Predictions of a model fitted to DFT for materials that may not exist (not simulated directly)

| Crystal | Functional | Remark | Static dielectric constant |
|---|---|---|---|
| amorphous As58In17Se25 | ML-r2SCAN | a learned potential made the glass | 18.8 |
| amorphous Si56H44 at 2.067 g/cm³ | ML-r2SCAN | a learned potential made the glass | 11.3 |
| melt-quenched amorphous Zr0.68Y0.18P0.14Ox | ML-r2SCAN | a learned potential made the glass | 19.1 |
| melt-quenched amorphous Ta0.66Ba0.15Zr0.13Ge0.06Ox | ML-r2SCAN | a learned potential made the glass | 17.6 |
| melt-quenched amorphous Al0.59Hf0.38Ta0.03Ox | ML-r2SCAN | a learned potential made the glass | 13.0 |
| melt-quenched amorphous Ti0.51P0.36Al0.13Ox | ML-r2SCAN | a learned potential made the glass | 12.2 |
| melt-quenched amorphous Zr-Hf-Si-Al-O-N (cation ratio Zr:Hf:Si:Al = 41:28:17:14, N/(N+O) = 0.33) | ML-r2SCAN | a learned potential made the glass | 19.7 |
| amorphous Si58Zr35Co7 oxide | ML-r2SCAN | a learned potential made the glass | 8.3 |
| amorphous Si61Zr31P8 oxide | ML-r2SCAN | a learned potential made the glass | 6.95 |
| melt-quenched amorphous Si-Sr-Hf-Al-O-N (cation ratio Si:Sr:Hf:Al = 41:27:18:14, N/(N+O) = 0.44) | ML-r2SCAN | a learned potential made the glass | 11.6 |
| amorphous Nb39Co34Al27 oxide | ML-r2SCAN | a learned potential made the glass | 15.6 |
| melt-quenched amorphous As–B–Se (35 at.% As, 34 at.% B and 31 at.% Se) | ML-r2SCAN | a learned potential made the glass | 11.1 |
| melt-quenched amorphous In0.6Hf0.21P0.12Ge0.07Ox | ML-r2SCAN | a learned potential made the glass | 14.5 |
| melt-quenched amorphous Mg–N–O–H (71 at.% Mg, 22 at.% N, 3 at.% O and 4 at.% H, 2.140 g/cc) | ML-r2SCAN | a learned potential made the glass | 12.1 |
| melt-quenched amorphous Al-Lu-O-N (cation ratio Al:Lu = 90:10, N/(N+O) = 0.27) | ML-r2SCAN | a learned potential made the glass | 9.8 |
| melt-quenched amorphous hafnium zirconium silicon oxide (Zr/(Hf+Zr+Si) = 0.12, Si/(Hf+Zr+Si) = 0.04) | ML-r2SCAN | a learned potential made the glass | 19.1 |
| melt-quenched amorphous As–Sb–Se (11 at.% As, 34 at.% Sb and 55 at.% Se) | ML-r2SCAN | a learned potential made the glass | 24.8 |
| amorphous Fe53Ta30Zr17 oxide | ML-r2SCAN | a learned potential made the glass | 18.3 |
| melt-quenched amorphous Si-B-O-N (cation ratio Si:B = 80:20, N/(N+O) = 0.64) | ML-r2SCAN | a learned potential made the glass | 6.40 |
| melt-quenched amorphous Nb0.71Ta0.16La0.08Ga0.05Ox | ML-r2SCAN | a learned potential made the glass | 21.8 |
| melt-quenched amorphous Ga–Si–S (8 at.% Ga, 8 at.% Si and 84 at.% S) | ML-r2SCAN | a learned potential made the glass | 5.65 |
| melt-quenched amorphous aluminum lutetium oxide (Lu/(Al+Lu) = 0.41) | ML-r2SCAN | a learned potential made the glass | 11.1 |
| amorphous Zn57La43 oxide | ML-r2SCAN | a learned potential made the glass | 19.4 |
| melt-quenched amorphous Ge–As–Sb–S (2 at.% Ge, 12 at.% As, 12 at.% Sb and 74 at.% S) | ML-r2SCAN | a learned potential made the glass | 9.6 |
| melt-quenched amorphous B0.71Al0.15Si0.09La0.05Ox | ML-r2SCAN | a learned potential made the glass | 4.91 |
| melt-quenched amorphous aluminum boron oxide (B/(Al+B) = 0.29) | ML-r2SCAN | a learned potential made the glass | 7.06 |
| amorphous Sn46Sb44Zn10 oxide | ML-r2SCAN | a learned potential made the glass | 14.5 |
| amorphous Hf15Sb36Te24Se25 | ML-r2SCAN | a learned potential made the glass | 31.4 |
| melt-quenched amorphous Ta-Si-Hf-O-N (cation ratio Ta:Si:Hf = 58:23:19, N/(N+O) = 0.5) | ML-r2SCAN | a learned potential made the glass | 19.9 |
| amorphous Nb83Zr17 oxynitride with 37% N | ML-r2SCAN | a learned potential made the glass | 30.4 |
| amorphous Al77Ba17Ni6 oxide | ML-r2SCAN | a learned potential made the glass | 9.6 |
| melt-quenched amorphous Si-Y-Ca-O-N (cation ratio Si:Y:Ca = 74:15:11, N/(N+O) = 0.63) | ML-r2SCAN | a learned potential made the glass | 10.4 |